Estimates, from a fitted model

For each compound: ML-estimated band gap [eV]; ML-estimated coefficient of thermal conductivity [W/(m K)]; ML-estimated point of fusion [K]
Ge0.2Te0.52Pb0.48Se0.8 | 0.58 0.474 837
Cs2NaGeCl6 | 3.22 0.62 763
Ba4Mn3Cl2O8 | 1.63 1.96 1752
Zn2AsN3 | 2.85 16.4 1536
FeDy(SO3)3 | 3.18 2.09 919
Be3Sb0.96P1.04 | 0.75 12.3 1466
Cd2AsOsO6 | 1.46 3.10 1333
Ge2Pd3Br14 | 1.95 1.02 431
AgAuSe4 (P21/m) | 0.67 1.07 830
FeSiS3 (R-3) | 1.70 3.12 1224
Cs2AgBi3S6 | 1.09 0.400 1034
Rb4LiAs3Se7 | 1.69 0.53 715
Ca2AsN3 | 3.21 7.0 1684
TlCoPI3Cl3 | 2.41 0.61 495
InGaAg2O4 | 2.25 5.1 1619
Cs2AgBi0.32Sb0.68Br6 | 2.14 0.343 806